| crystal | space group | case | method | remark | result |
|---|---|---|---|---|---|
| Sc2SiO5 | C2/c, #15 | (10-1)-oriented surface | ML-r2SCAN+rVV10 | - | ionization potential 7.56 eV |
| Sr2Cu3Ge5 | Ibam | - | ML-DFT (r2SCAN) | - | incompressibility 76 GPa |
| HfZr2Ge | P42/n | (111) surface | ML-DFT (r2SCAN) | - | workfunction 3.70 eV |
| Al7Cd3B12 | P31m, #157 | - | ML-DFT (r2SCAN) | - | E_form -0.08 eV per atom |
| B2 PrMg(111) contact to rhombohedral KTbS2(10-14), coincidence cell 2 | - | - | ML-r2SCAN+rVV10 with HSE06 band edges | this method failed a lab check; 4f levels left out | n-type SBH 0.28 eV |
| Pb(001)/YAlO3(100) stack | - | - | ML-r2SCAN+rVV10 with HSE06 band edges | - | n-type SBH 3.21 eV |
| 1L ZrS3 on a ZrC(100) electrode | - | - | ML-r2SCAN+rVV10 with HSE06 band edges | this method failed a lab check | n-type SBH 0.02 eV |
| Ta3Sr2O8 | C2/m, #12 | (010)-oriented surface, from the bulk band edges | ML-r2SCAN+U | - | ionization potential 2.85 eV |
| MoNb12Ta3S12N4 | P-6m2, #187 | (20-21)-oriented surface | ML-DFT (r2SCAN) | - | surface energy σ 1.73 J m-2 |
| V2Ag3Te4 | C2/c, #15 | (130)-oriented surface | ML-r2SCAN+rVV10 | - | surface energy σ 0.50 J m-2 |
| trigonal Sb2Te(0001) contact to rock-salt MgO(100) | - | - | ML-r2SCAN+rVV10 with HSE06 band edges | this method failed a lab check | n-type SBH 4.63 eV |
| glassy Y2O3–BaO (35.1 mol% Y2O3, 64.9 mol% BaO) | - | - | ML-DFT (r2SCAN) | a learned potential made the glass | low-frequency dielectric constant 17.0 |
| ScNdSe2 | P4/mmm, #123 | - | ML-DFT (PBEsol) | - | resistivity ρ at 300 K 32.8 μΩ cm |
| ScLiO2 | R-3m, #166 | - | ML-DD-RSH-CAM with spin-orbit coupling | - | estimated band gap 7.42 eV |
| AgBa2N | Cmcm, #63 | (100)-oriented surface | ML-RPBE | - | CO adsorption energy using the revised PBE functional of Hammer, Hansen and Nørskov -1.04 eV |
| Au2Ga on AlN(0001) | - | - | ML-DFT (r2SCAN) | - | specific interface energy γi 1.32 J m-2 |
| glassy Ge36Se48S16 (at.%) | - | - | ML-r2SCAN+D3 | a learned potential made the glass | estimated gap without tail states 1.70 eV |
| glassy Hf0.72Mg0.28O0.84N0.59 | - | - | ML-r2SCAN+rVV10 | a learned potential made the glass | ρ 8.53 g/cm3 |
| EuHCl10B2 | P21/m, #11 | - | ML-hybrid DFT (HSE06) | - | estimated band gap 1.51 eV |
| La0.5Y0.5Al0.75In0.25O3/KNbO3 on SrTiO3(001) | - | - | an ML model of a dielectric-dependent hybrid + spin-orbit coupling | this method failed a lab check | valence-band offset (La0.5Y0.5Al0.75In0.25O3 minus KNbO3) -0.22 eV |
| Gd12Cr5Ag5F2 | C2/m | - | ML-DFT (PBEsol) | - | incompressibility 66 GPa |
| rhombohedral Al4C3(0001) on top of cubic C(111) | - | - | ML-r2SCAN+rVV10 | this method failed a lab check | ideal work of separation (W_sep) 2.78 J m-2 |
| TcTlNaF6 | P-31c, #163 | - | ML-DFT (r2SCAN) | - | mh* 13.5 m0 |
| Li2LaBC2 | Pmn21 | - | ML-DFT (r2SCAN) | - | mean linear CTE at 300 K 12.5 ppm/°C |